README: all listed values are machine-learned estimates of what the stated method would give and should not be cited as calculations or measurements. Some random noise has been added.

Applied to Nb(110) in contact with Ta-ended TaN(0001) (tungsten carbide structure) across an interface containing Al at an areal density of 3.1 nm^-2 (remark: not checked against measurements), surrogate r2SCAN gives the work of adhesion (energy per area to part the interface into relaxed surfaces, leaving the impurity where the energy is lower) as 3.86 J/m².
If you need the dopant segregation energy (positive if the dopant prefers the semiconductor interior to every interface site) for one Ag atom in an interstitial position at an interface site in the ZrGe2/SiGe(110) stack (remark: an idealized interface), surrogate r2SCAN gives -2.20 eV.
The pairing energy (isolated neutral defects minus neutral pair, positive if bound) for a complex of the Pt_i defect and one N atom in place of a host O atom at nearest-neighbour separation in β-Ga2O3, according to surrogate HSE06, is 2.9 eV.
Property: interstitial trapping energy; system: a cluster of four S substituted next to a vacancy in Ge after capturing the Cr_i defect (remark: all defects neutral); surrogate HSE06 value: about 1.5 eV.
